{"formula": "rhombohedral GaF₃ (0001) contacted by cubic NiAl (110)", "xc": "ML-r2SCAN+rVV10 with HSE06 band edges", "remark": "this method failed a lab check", "electron barrier [eV]": 1.59}
{"formula": "LaZn4 on Ge(111)", "xc": "ML-r2SCAN with HSE06 band edges", "remark": "this method failed a lab check", "electron barrier [eV]": 0.47}
{"formula": "tetragonal intermetallic Ta₄MnFe", "sg": "P4/nmm", "xc": "ML-r2SCAN", "shear modulus [GPa]": 91}
{"formula": "monoclinic rubidium tungsten nitride Rb₃WN₃ (2 2 1̄) surface", "sg": "C2/m", "xc": "ML-r2SCAN", "surface energy [J/m²]": 0.40}
{"formula": "orthorhombic ScAlO₃ (100) contacted by tetragonal YSi₂ (103)", "xc": "ML-r2SCAN+rVV10 with HSE06 band edges", "remark": "this method failed a lab check", "electron barrier [eV]": 2.19}
{"formula": "In0.25Ga0.75As0.6875Sb0.3125/Si0.8125Ge0.09375Sn0.09375 on InP(001)", "xc": "ML-HSE06+SOC", "remark": "this method failed a lab check", "hole barrier from the first layer into the second [eV]": 0.10}
{"formula": "ZnS0.3125Se0.6875/In0.3125Al0.25Ga0.4375As on GaAs(001)", "xc": "ML-HSE06+SOC", "remark": "this method failed a lab check", "electron barrier from the first layer into the second [eV]": -0.13}
{"formula": "cubic gallium orthophosphate", "sg": "I4̄3m", "xc": "ML-r2SCAN", "electron effective mass [electron masses]": 0.57}